Surrogate-model predictions

monoclinic ZrO2 [P21/c], B on Zr's site next to interstitial H by estimated HSE -> binding energy (positive if they attract) (B_Zr(0) + H_i(+1) → B_Zr–H_i(+1)) 0.97 eV
BN [F-43m, no. 216], N monovacancy next to substitutional Zn on the B site by estimated HSE (remark: shallow levels aren't counted) -> transition level above valence band (0/-1) 4.87 eV
rhombohedral lanthanum aluminate, Ga interstitial migration, charge state +1 by surrogate r²SCAN -> migration barrier 1.28 eV
α-quartz silica, K interstitial defect neighboring a substitutional Sn impurity at the Si site (K$_{i}$–Sn$_{Si}$) by ML-predicted HSE -> binding energy (positive if they attract) (Sn_Si(0) + K_i(-1) → Sn_Si–K_i(-1)) 3.42 eV
m-hafnium oxide, K interstitial defect neighboring a substitutional In impurity at the Hf site (K$_{i}$–In$_{Hf}$) by estimated HSE -> binding energy (positive if they attract) (between neutral defects) 5.53 eV
GeO2 [P42/mnm], Ca migration by the vacancy mechanism, rutile, on Ge's site, paired with a vacancy of Ge, charge -6 by estimated r²SCAN -> migration barrier 2.46 eV
Si [Fd-3m], vanadium migration by the interstitial mechanism, diamond-cubic, charge +1 by ML-r²SCAN -> migration barrier 1.26 eV
gallium nitride, substitutional Li impurity at the Ga site neighboring a substitutional La impurity at the Ga site (Li$_{Ga}$–La$_{Ga}$) by ML-predicted HSE -> binding energy (positive if they attract) (between neutral defects) 0.93 eV
cubic yttrium oxide [Ia$\bar{3}$], substitutional Zn impurity at the Y site neighboring a substitutional Ca impurity at the Y site (Zn$_{Y}$–Ca$_{Y}$) by ML-HSE (remark: shallow levels aren't counted) -> transition level below conduction band (0/-1) 4.37 eV
alpha-alumina, Ni interstitial defect neighboring a substitutional S impurity at the O site (Ni$_{i}$–S$_{O}$) by ML-HSE -> binding energy (positive if they attract) (S_O(0) + Ni_i(0) → S_O–Ni_i(0)) 0.48 eV
aluminum nitride, N self-interstitial neighboring a H interstitial defect (N$_{i}$–H$_{i}$) by ML-predicted HSE -> binding energy (positive if they attract) (H_i(+1) + N_i(+1) → H_i–N_i(+2)) -0.21 eV
c-indium oxide, Na interstitial defect neighboring a substitutional C impurity at the O site (Na$_{i}$–C$_{O}$) by estimated HSE -> binding energy (positive if they attract) (between neutral defects) 0.06 eV
3C-silicon carbide, H interstitial defect neighboring a substitutional Zn impurity at the C site (H$_{i}$–Zn$_{C}$) by ML-HSE -> binding energy (positive if they attract) (Fermi level at the valence band's top) 0.58 eV
rutile TiO2 [P42/mnm], Re on Ti's site next to Si on Ti's site by ML-estimated HSE -> binding energy (positive if they attract) (between neutral defects) 0.04 eV
2H-tungsten diselenide, substitutional Mo impurity at the W site neighboring a substitutional In impurity at the W site (Mo$_{W}$–In$_{W}$) by ML-HSE -> binding energy (positive if they attract) (Fermi level at mid-gap) -0.15 eV
hexagonal La2O3 [P-3m1], Sn on La's site next to Zr on La's site by ML-estimated HSE (remark: shallow levels aren't counted) -> transition level above valence band (0/-2) 4.71 eV
indium phosphide, vacancy-mediated C diffusion on the P sublattice, charge state +2 by ML-estimated HSE -> migration barrier 2.26 eV
monoclinic IGZO [P2/m], substitutional N impurity at the O site neighboring a substitutional Cd impurity at the Ga site (N$_{O}$–Cd$_{Ga}$), ordered alloy phase by estimated HSE (remark: shallow levels aren't counted) -> transition level above valence band (-1/-2) 2.73 eV
aluminum arsenide, substitutional Zr impurity at the Al site neighboring a substitutional Si impurity at the Al site (Zr$_{Al}$–Si$_{Al}$) by estimated HSE (remark: shallow levels aren't counted) -> transition level above valence band (+1/0) 1.66 eV
Sc2O3 [Ia-3], C migration by the vacancy mechanism, bixbyite, on O's site, paired with a vacancy of O, charge +2 by ML-predicted r²SCAN -> migration barrier 2.01 eV
magnesium oxide, Ni interstitial migration, charge state +1 by ML-predicted r²SCAN -> migration barrier 0.26 eV
zinc selenide, Zn self-interstitial neighboring a substitutional W impurity at the Zn site (Zn$_{i}$–W$_{Zn}$) by ML-HSE (remark: shallow levels aren't counted) -> transition level above valence band (+4/+3) 0.24 eV
alpha-calcium fluoride, Ni interstitial defect neighboring a Cu interstitial defect (Ni$_{i}$–Cu$_{i}$) by ML-estimated HSE (remark: shallow levels aren't counted) -> transition level above valence band (+1/-1) 7.74 eV
gallium arsenide, Be interstitial defect neighboring As on the Ga site (Be$_{i}$–As$_{Ga}$) by estimated HSE -> binding energy (positive if they attract) (As_Ga(0) + Be_i(+2) → As_Ga–Be_i(+2)) 0.82 eV